Calculated results with some random noise added

formula, space group, system, functional, binding energy (positive if they attract) (between neutral defects) [eV]
2H-WSe2, P63/mmc, interstitial H next to interstitial H, approximate hybrid DFT (HSE06), 2.33